Machine-learning estimates, not calculations

We ran surrogate HSE06 on a pair made of a substitutional N impurity at the O site and a substitutional Be impurity at the Hf site in monoclinic hafnia (space group P21/c, No. 14) (remark: shallow levels aren't counted) and found that its double donor level (+2/+1) above Ev is 2.07 eV.